Approximate values from a learned model for known or invented materials

According to ML-r2SCAN+rVV10 with HSE06 band edges, tetragonal YSi2(001) on an orthorhombic PtGeSe(010) substrate (remark: this method failed a lab check) has an n-type Schottky barrier height of 0.2 eV. At the ML-DFT-r2SCAN level, H-doped hcp-Co at 400 K shows an intergranular segregation free energy of -0.2 eV. At the ML-r2SCAN+rVV10 level, a (30-2) slab of TiIn15Bi8P8 (No. 5) shows a γ_surf of 0.6 J/m2. According to ML-r2SCAN with HSE06's shift, amorphous Al62Si24Hf14 oxynitride with 50% N (remark: a learned potential made the glass; this method failed a lab check) has a predicted band gap energy by the Tauc method of 4.3 eV.